Estimated by a model fitted to DFT

* LaOBr(001) (P4/nmm) with a NaInSe₂(101̄4) (R3̄m) overlayer: surrogate r2SCAN+rVV10 separation work 0.4 J/m2
* GeO₂(101̄0) (P3₁21) with a Bi₂Al₄O₉(010) (Pbam) overlayer: surrogate r2SCAN+rVV10 separation work 0.9 J/m2
* GaP(100) (F4̄3m) with a SrNbO₃(010) (Pnma) overlayer: surrogate r2SCAN+rVV10 (remark: this method failed a lab check: work of separation) separation work 2.2 J/m2
* La(111) on Ta₂C(0001): surrogate r2SCAN+rVV10 (remark: this method has passed no lab check, and failed one on pairs that react) ideal work of separation (W_sep) 3.1 J/m2
* Ge₂ON₂(100) (Cmc2₁) with a CuAu₃(111) (Pm3̄m) overlayer: surrogate r2SCAN+rVV10 (remark: this method failed a lab check: work of separation) separation work 2.2 J/m2
* RbYS₂(101̄4) (R3̄m) with a MnPt(110) (P4/mmm) overlayer: surrogate r2SCAN+rVV10 (remark: this method failed a lab check: work of separation) separation work 1.2 J/m2
* Pm-3m Ni3Si(100) on Pm-3m NbO(100): surrogate r2SCAN+rVV10 separation work 4.3 J/m2
* YbIn(100) (Pm3̄m) with a CuAu(001) (P4/mmm) overlayer: surrogate r2SCAN+rVV10 separation work 2.8 J/m2
* Mg₂NF(001) (I4₁/amd) with a Ba₂CaWO₆(001) (I4/m) overlayer: surrogate r2SCAN+rVV10 separation work 2.2 J/m2
* WSi₂(101) (I4/mmm) with a PtGe₂(101) (Pnnm) overlayer: surrogate r2SCAN+rVV10 separation work 2.7 J/m2
* CuBS₂(101) (I4̄2d) with a Nb₃Ge(100) (Pm3̄n) overlayer: surrogate r2SCAN+rVV10 (remark: this method failed a lab check: work of separation) separation work 2.7 J/m2
* ZrO₂(100) (P4₂/nmc) with a Pd₂B(101) (Pnnm) overlayer: surrogate r2SCAN+rVV10 (remark: this method failed a lab check: work of separation) separation work 1.1 J/m2